Surrogate-model predictions

Crystal	Space group	System	Theory	Result
B1 MgO	-	Nb substituting for Mg with one Sr atom in place of a host Mg atom as its nearest neighbour	ML-HSE06	binding energy for Nb_Mg(0) + Sr_Mg(0) + e⁻ → Nb_Mg–Sr_Mg(-1) 0.33 eV
h-BN	-	interstitial H and In at a site normally held by B side by side	estimated HSE06	binding energy (positive if they attract) (Fermi level at the valence band's top) 1.03 eV
α-quartz SiO2	-	F interstitial in the first coordination shell of a single C interstitial	estimated HSE06	complex binding energy, C_i(+1) + F_i(-1) → C_i–F_i(0) 2.32 eV
wurtzite ZnO	-	one Cr atom in an interstitial position and S substituting for O on neighbouring sites	estimated HSE06	binding energy of the pair in charge state +2 0.11 eV
diamond cubic Si	Fd-3m	complex of interstitial Fe and the As-on-Si substitution at nearest-neighbour separation	estimated HSE06	charge-neutral pair binding energy 0.09 eV
zinc-blende ZnSe	F-43m	Cl_Se-Si_Zn complex	ML-estimated HSE06	energy lowering upon pairing, Cl_Se(+1) + Si_Zn(+2) → Cl_Se–Si_Zn(+3) -1.01 eV
tetragonal SrTiO3	-	substitutional boron on the strontium sublattice next to oxygen in place of one titanium atom	estimated HSE06	energy lowering upon pairing, B_Sr(-1) + O_Ti(-2) → B_Sr–O_Ti(-3) 0.6 eV
4H-SiC	-	first-neighbour pair formed by O at an interstitial site and substitutional Cl on the Si site	estimated HSE06	binding energy (positive if they attract) (Cl_Si(-1) + O_i(0) → Cl_Si–O_i(-1)) 2.63 eV
zinc-blende InP	-	substitutional O on the P sublattice next to Sr in place of one In atom	ML-estimated HSE06	binding energy at E_F = the conduction band's bottom 1.15 eV
monoclinic ZrO2	P21/c	complex of As replacing an O atom and interstitial F	ML-predicted HSE06	complex binding energy, As_O(+5) + F_i(-1) → As_O–F_i(+4) 2.44 eV
bixbyite In2O3	-	substitutional Si on the In site and Sr on the In sublattice side by side	estimated HSE06	complex binding energy with E_F at the host's own trapped hole's level 0.82 eV
β-Si3N4	-	1NN complex of the Hf-on-Si substitution with a single La atom replacing Si	ML-predicted HSE06	charge-neutral pair binding energy 0.36 eV
diamond (C)	-	1NN complex of Cl at a site normally held by C with the Al-on-C substitution	estimated HSE06	binding energy, neutral complex from neutral partners 5.12 eV
litharge-type SnO	-	Mg on Sn's site next to Mg on Sn's site	ML-HSE06	binding energy for Mg_Sn(-2) + Mg_Sn(0) → Mg_Sn–Mg_Sn(-2) 0.26 eV
bromellite (BeO)	-	complex of an empty Be lattice site and Ge occupying one Be site at nearest-neighbour separation	ML-HSE06	complex binding energy for total charge +2 0.51 eV
rutile SnO2	-	Al substituting for Sn adjacent to one Se atom in place of a host O atom	ML-HSE06	complex binding energy with E_F at mid-gap 0.87 eV